Rough figures, taken from calculations and perturbed at random

| crystal | space group | case | theory | remark | result |
|---|---|---|---|---|---|
| baddeleyite-type HfO2 | - | Zr–Si complex (Zr(Hf)–Si(Hf)) | approximate DFT-HSE06 | - | pairing energy for neutral defects (> 0 is attractive) -0.24 eV |
| monoclinic ZrO2 | #14 | vacancy–F complex (V(O)–F(O)) | approximate DFT-HSE06 | - | (+/2+) level's depth below the conduction band minimum 1.88 eV |
| corundum Al2O3 | #167 | interstitial Mn (Mn(i)) diffusion, q=+1 | approximate DFT-r2SCAN | At the highest saddle the closed shell isn't the lowest electronic state; If the spin changes on the way, to 4 unpaired electrons, the barrier in r2SCAN could be as low as 2.69 eV; If the spin changes on the way, to 4 unpaired electrons, the barrier in HSE06 could be as low as 2.47 eV; If the spin changes on the way, to 2 unpaired electrons, the barrier in r2SCAN in the smaller cell could be as low as 3.43 eV | Em in the (0 0 1) plane 4.31 eV |